Learned estimates of DFT results for real and hypothetical materials (not calculations).

When CoCu$_{3}$Ge$_{4}$La$_{2}$ in P$\bar{4}$m2, #115 is calculated with ML-r2SCAN meta-GGA, the enthalpy of formation is -0.54 eV atom⁻¹. We ran ML-r2SCAN meta-GGA on GeSiZr in P$\bar{6}$m2, #187 and found that its enthalpy of formation is -0.43 eV atom⁻¹. When TeGaN in Cmcm is calculated with ML-HSE06 hybrid DFT, the enthalpy of formation is -0.09 eV atom⁻¹. When PdSc$_{4}$Zn$_{3}$ in Im$\bar{3}$m, #229 is calculated with ML-r2SCAN meta-GGA, the enthalpy of formation is -0.53 eV atom⁻¹.